Estimated by a model fitted to DFT

| formula | method | remark | work of separation W$_{sep}$ [J/m2] |
|---|---|---|---|
| Fm-3m Li2S(111) on Fm-3m PbF2(111) | ML-predicted r2SCAN+rVV10 | - | 0.97 |
| cubic BeSe(110) with a fluorite-type NiSi$_{2}$(111) overlayer | ML-predicted r2SCAN+rVV10 | this method failed a lab check: work of separation | 0.46 |
| cubic LaMg$_{2}$(111) with a cubic Fe(111) overlayer | ML-predicted r2SCAN+rVV10 | - | 2.85 |
| TiSi$_{2}$(001) (Fddd) with a tetragonal CoPt(101) overlayer | ML-predicted r2SCAN+rVV10 | - | 4.53 |
| P42/mnm NiF2(100) on Pnma LaGaO3(100) | ML-predicted r2SCAN+rVV10 | - | 1.8 |
| Fm-3m Co(100) on Pm-3m Ti3AlC(100) | ML-predicted r2SCAN+rVV10 | - | 4.11 |
| Fd-3m SrPd2(100) on P4/mmm TaRu(101) | ML-predicted r2SCAN+rVV10 | - | 2.97 |
| cubic LaMg$_{2}$(111) with a rhombohedral HgIn(10$\bar{1}$4) overlayer | ML-predicted r2SCAN+rVV10 | - | 2.27 |
| cubic BaTe(100) with an α-GaGeTe(0001) overlayer | ML-predicted r2SCAN+rVV10 | - | 0.28 |
| P3112 V6C5(0001) on Fm-3m Au(111) | ML-predicted r2SCAN+rVV10 | - | 3.06 |
| Cmcm Hf3AlN(001) on P63/mmc CuS(0001) | ML-predicted r2SCAN+rVV10 | - | 3.75 |
| In(101)/Ta-terminated Ta$_{2}$AlC(0001) interface | ML-predicted r2SCAN+rVV10 | this method has passed no lab check, and failed one on pairs that react | 3.12 |
| rhombohedral Bi(0001) with a hexagonal Mg(10$\bar{1}$0) overlayer | ML-predicted r2SCAN+rVV10 | - | 0.69 |
| hexagonal CdS(10$\bar{1}$0) with a cubic MgAu(111) overlayer | ML-predicted r2SCAN+rVV10 | this method failed a lab check: work of separation | 1.04 |
| Zr(0001)/WO$_{3}$(010) interface | ML-predicted r2SCAN+rVV10 | this method failed a lab check: a work of adhesion's change between two substrates | 3.54 |
| hexagonal Ti$_{5}$Si$_{3}$(0001) with a hexagonal Dy(10$\bar{1}$1) overlayer | ML-predicted r2SCAN+rVV10 | - | 2.81 |